Surrogate-model predictions

At the ML-r²SCAN+rVV10 level, P63/mmc Hf(0001) on P63/mmc Ta2GaC(0001) shows a work of interfacial separation of 5.3 J/m2.
According to ML-r²SCAN+rVV10, Pm-3m Ni3Si(110) on P63/mmc Re(10-11) has a work of interfacial separation of 5.49 J/m2.
At the ML-r²SCAN+rVV10 level, Tl(0001) in contact with N-terminated antiperovskite-type Ti$_3$AlN(111) (remark: this method has passed no lab check, and failed one on pairs that react) shows a work of separation (WoS) of 1.24 J/m2.
According to ML-r²SCAN+rVV10, F-43m GaAs(111)A on P-3m1 MgO2H2(0001) has a work of interfacial separation of 0.38 J/m2.
At the ML-r²SCAN+rVV10 level, D8m V$_5$Si$_3$(101)/B2 HoRh(110) shows a work of interfacial separation of 3.4 J/m2.
At the ML-r²SCAN+rVV10 level, B2 HoRh(100)/trigonal BaMg$_2$Bi$_2$(10$\bar{1}$1) (remark: this method failed a lab check: work of separation) shows a work of interfacial separation of 1.93 J/m2.
According to ML-r²SCAN+rVV10, hexagonal PtSb(10$\bar{1}$0)/rock-salt KH(100) (remark: this method failed a lab check: work of separation) has a work of interfacial separation of 0.39 J/m2.
At the ML-r²SCAN+rVV10 level, cubic RuSi(110)/cubic Na$_2$Se(110) shows a work of interfacial separation of 1.13 J/m2.
At the ML-r²SCAN+rVV10 level, I4/m Hf5Te4(110) on Fm-3m Ag(111) shows a work of interfacial separation of 1.29 J/m2.
According to ML-r²SCAN+rVV10, Pm-3m VIr3(111) on P63/mmc Tb(10-10) has a work of interfacial separation of 4.14 J/m2.
At the ML-r²SCAN+rVV10 level, hexagonal SrPd$_5$(10$\bar{1}$0)/hexagonal AlB$_2$(0001) shows a work of interfacial separation of 4.53 J/m2.
According to ML-r²SCAN+rVV10, monoclinic CuAl(10$\bar{1}$)/cubic SrHg(100) has a work of interfacial separation of 2.09 J/m2.